Learned estimates of DFT results for possibly hypothetical materials.

Compound; Functional; Remark; Work of separation [J/m²]
Fm-3m NiO(100) on P4/nmm BaHCl(001); ML-r²SCAN+rVV10; this method failed a lab check; 0.48